ML-r²SCAN predicts that monoclinic ZnH4C4O6 (C2/c, #15) has a mass per unit volume of 2.4 g cm⁻³.